melt-quenched amorphous Ga-P-Te (27 at.% P and 14 at.% Te, balance Ga)
functional: ML-r2SCAN+rVV10
remark: a learned potential made the glass
mass density ρ$_m$: 4.9 g/cc

melt-quenched amorphous Mo-Si-N-B (25 at.% Si, 24 at.% N and 5 at.% B, balance Mo)
functional: ML-r²SCAN
remark: a learned potential made the glass
mass density ρ$_m$: 7.2 g/cc

amorphous Ca63Si26B11 oxide
functional: ML-r2SCAN+rVV10
remark: a learned potential made the glass
mass density ρ$_m$: 2.9 g/cc

amorphous Si59Sr33Ca8 oxynitride with 48% N
functional: ML-r2SCAN+rVV10
remark: a learned potential made the glass
mass density ρ$_m$: 3.5 g/cc

melt-quenched amorphous Se-Ge-Sb (29 at.% Ge and 21 at.% Sb, balance Se)
functional: ML-r2SCAN+rVV10
remark: a learned potential made the glass
mass density ρ$_m$: 5.0 g/cc

melt-quenched amorphous In$_{23.6}$Ta$_{10.4}$Y$_{4.6}$O$_{47.2}$N$_{14.1}$
functional: ML-r2SCAN+rVV10
remark: a learned potential made the glass
mass density ρ$_m$: 7.3 g/cc

a-ZrNi
functional: ML-r²SCAN
remark: a learned potential made the glass
mass density ρ$_m$: 7.5 g/cc

melt-quenched amorphous Se-Si-S (23 at.% Si and 8 at.% S, balance Se)
functional: ML-r2SCAN+rVV10
remark: a learned potential made the glass
mass density ρ$_m$: 3.4 g/cc

melt-quenched amorphous Se-Ta-Ge-Si (24 at.% Ta, 15 at.% Ge and 7 at.% Si, balance Se)
functional: ML-r2SCAN+rVV10
remark: a learned potential made the glass
mass density ρ$_m$: 6.5 g/cc

melt-quenched amorphous Te-Se-W (34 at.% Se and 31 at.% W, balance Te)
functional: ML-r2SCAN+rVV10
remark: a learned potential made the glass
mass density ρ$_m$: 7.2 g/cc

melt-quenched amorphous Zr-Ta-Lu-O (cation ratio Zr:Ta:Lu = 78:18:4)
functional: ML-r2SCAN+rVV10
remark: a learned potential made the glass
mass density ρ$_m$: 6.2 g/cc

melt-quenched amorphous tin boron gallium oxide (Sn$_{0.66}$B$_{0.24}$Ga$_{0.1}$O$_{1.83}$)
functional: ML-r2SCAN+rVV10
remark: a learned potential made the glass
mass density ρ$_m$: 5.7 g/cc